- B4CsO8Y in R-3, at 300 kelvin: ML-r2SCAN meta-GGA percentage contribution of tunneling to thermal conductivity 22.8
- Se5Y2Zr in I-4m2, at 300 kelvin: ML-r2SCAN meta-GGA percentage contribution of tunneling to thermal conductivity 13.3
- C21H15BiO6 in R3, at 300 K: ML-r2SCAN+rVV10 percentage contribution of tunneling to thermal conductivity 27.0
- Ac4Mn3O9S3Sr3 in I-43m, at 300 kelvin: ML-r2SCAN meta-GGA percentage contribution of tunneling to thermal conductivity 18.8
- Lu4O12Zr3 in P1, at 300 kelvin: ML-r2SCAN meta-GGA percentage contribution of tunneling to thermal conductivity 18.2
- orthorhombic bismuth chromite, at 300 kelvin: ML-r2SCAN+U percentage contribution of tunneling to thermal conductivity 31.5
- O11S4Tb2 in C2/c, at 300 kelvin: ML-r2SCAN meta-GGA percentage contribution of tunneling to thermal conductivity 19.2
- Hf2MnS6Tl2 in C2/m, at 300 kelvin: ML-r2SCAN meta-GGA percentage contribution of tunneling to thermal conductivity 16.8
- BiInSe3 in Cmc21, at 300 kelvin: ML-r2SCAN+rVV10 percentage contribution of tunneling to thermal conductivity 8.3
- AuPSi in R3m, at 300 kelvin: ML-r2SCAN meta-GGA percentage contribution of tunneling to thermal conductivity 0.0
- BaCrO6RuSr in F-43m, at 300 kelvin: ML-r2SCAN meta-GGA percentage contribution of tunneling to thermal conductivity 6.9
- LiYMgWO6 in P21, at 300 K: ML-r2SCAN meta-GGA percentage contribution of tunneling to thermal conductivity 12.5
- NdBi2O5 in Pbam, at 300 K: ML-r2SCAN+U percentage contribution of tunneling to thermal conductivity 21.8
- Be5Si6Hg5C4N20 in P43212, at 300 K: ML-r2SCAN meta-GGA percentage contribution of tunneling to thermal conductivity 11.7
- As2NiO6 in P42/mnm, at 300 kelvin: ML-r2SCAN+U percentage contribution of tunneling to thermal conductivity 1.3
- Lu4TiSi2O9F6 in Cmcm, at 300 K: ML-r2SCAN meta-GGA percentage contribution of tunneling to thermal conductivity 8.3